formula & symmetry & system & theory & remark & result \\
\hline
MgCN2 & I-42d & neutral vacancy on the nitrogen sublattice, nitrogen chemical potential at its upper limit & ML-DFT (r2SCAN) & - & defect formation enthalpy ΔH_f 3.8 eV \\
Sc2SrP2 & P-3m1 & - & ML-r²SCAN+rVV10 & - & plasma frequency ω_p 2.3 eV \\
Mn2AlFe3O8 & Fd-3m & at 300 K & ML-r²SCAN+U & - & lattice thermal conductivity κ_l in the absence of isotopic disorder 14 W/mK \\
Dy6H8O3Cl4 & P3m1 & vacancy on the oxygen sublattice, growth conditions giving the lowest defect formation energy & ML-r²SCAN with HSE06 band edges & further charges may be stable & defect formation energy at mid-gap 0.3 eV \\